Learned estimates of DFT results for known or invented materials (not simulated directly)

| Formula | Space group | Case | Method | Remark | Trap level E$_t$ − E$_v$ (+/0) [eV] |
|---|---|---|---|---|---|
| ordered Al$_{1.5}$Ga$_{0.5}$S$_3$ | R3, #146 | gallium-on-sulfur antisite | ML-r2SCAN with HSE06 band edges | further charges may be stable | 2.38 |